Estimates, from a fitted model

For each compound: ML-estimated bulk modulus K [GPa]; ML-estimated θ_D [K]; ML-estimated volume per atom [Å³]
Rb2GeI6 [#225]: 12.3, 110, 41
K2ReO4: 26.7, 230, 17.8
AlCrB: 188, 780, 10.3
Co0.7Rh0.3: 207, 430, 12.1
Ta0.729Cr0.081CoSb: 145, 320, 17.6
Hf2Co: 115, 210, 18.0
Er2Ti1.94V0.06O7: 206, 520, 11.6
Sr(BrO3)2 (strontium bromate): 31.9, 260, 16.4